Output of a DFT surrogate for real and hypothetical materials (not first-principles results)

Sc3Rh4In intermetallic (R-3m) by ML-DFT (r2SCAN) => reflectivity at 450 nm 34.8 %
SrGa4Au4 (P42/nmc) by ML-DFT (r2SCAN) => reflectivity at 450 nm 63.8 %
Sr3Zn4Sn4 intermetallic (Immm) by ML-DFT (r2SCAN) => reflectivity at 450 nm 55.5 %
MoMg9Ga2 intermetallic (P4/mmm) by ML-DFT (r2SCAN) => reflectivity at 450 nm 68.0 %
Ba3LaPd4 intermetallic (P21/m) by ML-DFT (r2SCAN) => reflectivity at 450 nm 41.9 %
Zn4Ni3Ag3 intermetallic (Imm2) by ML-DFT (r2SCAN) => reflectivity at 450 nm 53.5 %
AlInCuPdRh4 (P6/mmm) by ML-DFT (r2SCAN) => reflectivity at 450 nm 57.0 %
LaSr (Pm-3m) by ML-r2SCAN+rVV10 => reflectivity at 450 nm 57.8 %
SrAg3Ge3 (strontium silver germanide) (Pmmn) by ML-DFT (r2SCAN) => reflectivity at 450 nm 53.3 %
V5GaB2 (vanadium gallium boride) (I4/mcm) by ML-DFT (r2SCAN) => reflectivity at 450 nm 50.8 %
AlRe6Te8 (aluminum rhenium telluride) (I4/mmm) by ML-DFT (r2SCAN) => reflectivity at 450 nm 44.5 %
ScPd7Au4 (P-1) by ML-DFT (r2SCAN) => reflectivity at 450 nm 54.6 %
La2Zn2As3 (lanthanum zinc arsenide) (C2/m) by ML-DFT (r2SCAN) => reflectivity at 450 nm 42.2 %
Ni2Pd intermetallic (P63/mmc) by ML-DFT (r2SCAN) => reflectivity at 450 nm 65.6 %
SrHf3Al8Fe6Ag (C2/m) by ML-DFT (r2SCAN) => reflectivity at 450 nm 48.6 %
Zr5In3C (zirconium indium carbide) (P63mc) by ML-DFT (r2SCAN) => reflectivity at 450 nm 46.7 %
PtSbS4 (P2/m) by ML-r2SCAN+rVV10 => reflectivity at 450 nm 39.5 %
YIr2 (P63/mmc) by ML-DFT (r2SCAN) => reflectivity at 450 nm 61.9 %
SrCu3Ga2 intermetallic (Cmcm) by ML-DFT (r2SCAN) => reflectivity at 450 nm 54.6 %
Ba2CuIn2 intermetallic (P4/mbm) by ML-DFT (r2SCAN) => reflectivity at 450 nm 47.1 %
TiZrScRh (P2/c) by ML-DFT (r2SCAN) => reflectivity at 450 nm 50.6 %
BaSrMg2In2 intermetallic (P-3m1) by ML-DFT (r2SCAN) => reflectivity at 450 nm 48.7 %
Ca3Y3Au4 intermetallic (Amm2) by ML-DFT (r2SCAN) => reflectivity at 450 nm 59.1 %
Sr3Ni4Ir2P6 (strontium nickel iridium phosphide) (Immm) by ML-DFT (r2SCAN) => reflectivity at 450 nm 36.1 %
MgCu3Rh4 (Pmma) by ML-DFT (r2SCAN) => reflectivity at 450 nm 61.3 %
La4Co4Tl intermetallic (P4/mbm) by ML-DFT (r2SCAN) => reflectivity at 450 nm 55.8 %
Ti5MoNi4 (P4/mmm) by ML-DFT (r2SCAN) => reflectivity at 450 nm 50.0 %
Ca16Mg8Al32As3Pd21 (P-4m2) by ML-DFT (r2SCAN) => reflectivity at 450 nm 49.3 %
Ba3SrZn5In2GaAu4 (Pm) by ML-DFT (r2SCAN) => reflectivity at 450 nm 51.8 %
Zn4Ga3 intermetallic (P6/mmm) by ML-DFT (r2SCAN) => reflectivity at 450 nm 89.0 %
HfCoC2 (hafnium cobalt carbide) (Amm2) by ML-DFT (r2SCAN) => reflectivity at 450 nm 41.8 %
Ba4CdAgZn2 intermetallic (R-3m) by ML-DFT (r2SCAN) => reflectivity at 450 nm 53.4 %